Surrogate-model predictions

| crystal | functional | remark | result |
|---|---|---|---|
| Fd-3m Si(111) on F-43m BAs(111)B | ML-predicted r2SCAN+rVV10 | - | separation work 2.38 J/m² |
| hexagonal Dy(10-10) with a hexagonal Re(0001) overlayer | ML-predicted r2SCAN+rVV10 | - | separation work 3.63 J/m² |
| P6/mmm NbAu2(11-20) on Pm-3m CoAl(110) | ML-predicted r2SCAN+rVV10 | - | separation work 4.11 J/m² |
| matlockite-type BaHBr(001) with a cubic YSb(100) overlayer | ML-predicted r2SCAN+rVV10 | this method failed a lab check: work of separation | separation work 0.76 J/m² |
| cubic YZn(100) with an orthorhombic NbB(111) overlayer | ML-predicted r2SCAN+rVV10 | - | separation work 3.32 J/m² |
| orthorhombic La2TiO5(100) with a tetragonal AlGaAs2(112) [zincblende (110)] overlayer | ML-predicted r2SCAN+rVV10 | - | separation work 1.89 J/m² |
| tetragonal GeO2(100) with an orthorhombic SrHfO3(010) overlayer | ML-predicted r2SCAN+rVV10 | - | separation work 1.34 J/m² |
| rhombohedral TlBiS2(10-14) with a tetragonal CuAl2(211) overlayer | ML-predicted r2SCAN+rVV10 | this method failed a lab check: work of separation | separation work 1.05 J/m² |
| rhombohedral KNdS2(0001) with an orthorhombic CaAg(001) overlayer | ML-predicted r2SCAN+rVV10 | this method failed a lab check: work of separation | separation work 0.36 J/m² |
| Be(0001) bonded to Pd2Si(10−11) | ML-predicted r2SCAN+rVV10 | this method has passed no lab check, and failed one on pairs that react | ideal work of separation (W_sep) 2.56 J/m² |
| C49 ZrSi2(001) with a tetragonal Ta2B(211) overlayer | ML-predicted r2SCAN+rVV10 | - | separation work 3.87 J/m² |
| 3C-Ag(100) with a tetragonal Co2B(110) overlayer | ML-predicted r2SCAN+rVV10 | - | separation work 2.94 J/m² |
| Na(110) bonded to ZnF2(110) | ML-predicted r2SCAN+rVV10 | this method failed a lab check: a work of adhesion's change between two substrates | ideal work of separation (W_sep) 1.5 J/m² |
| scheelite-type CaZnF4(101) with a tetragonal CuAl2(101) overlayer | ML-predicted r2SCAN+rVV10 | this method failed a lab check: work of separation | separation work 1.41 J/m² |
| P-62m CaAgP(10-10) on Fm-3m AgBr(111) | ML-predicted r2SCAN+rVV10 | - | separation work 1.7 J/m² |
| monoclinic HfS3(001) with an orthorhombic perovskite BaTiO3(010) overlayer | ML-predicted r2SCAN+rVV10 | - | separation work 0.4 J/m² |
| CuPd(110) bonded to Mo-terminated Mo2B(001) | ML-predicted r2SCAN+rVV10 | this method has passed no lab check, and failed one on pairs that react | ideal work of separation (W_sep) 4.42 J/m² |
| Pna21 ZnCl2(010) on Imma Zn2SnO4(001) [spinel (100)] | ML-predicted r2SCAN+rVV10 | - | separation work 1.16 J/m² |
| half-Heusler NdPdBi(110) with a cubic GaAs(110) overlayer | ML-predicted r2SCAN+rVV10 | - | separation work 1.14 J/m² |
| body-centered cubic K(110) with an ε-Ni3N(10-11) overlayer | ML-predicted r2SCAN+rVV10 | - | separation work 1.31 J/m² |
| hexagonal NiSb(0001) with a monoclinic Ti8Se3(001) overlayer | ML-predicted r2SCAN+rVV10 | - | separation work 3.35 J/m² |
| orthorhombic Cu2SnTe3(101) with a hexagonal Ru(0001) overlayer | ML-predicted r2SCAN+rVV10 | - | separation work 2.46 J/m² |
| CuZn(110) bonded to SrO(001) | ML-predicted r2SCAN+rVV10 | this method failed a lab check: a work of adhesion's change between two substrates | ideal work of separation (W_sep) 0.9 J/m² |
| Nb(110) bonded to Sr-terminated SrVO3(001) | ML-predicted r2SCAN+rVV10 | this method has passed no lab check, and failed one on pairs that react | ideal work of separation (W_sep) 1.76 J/m² |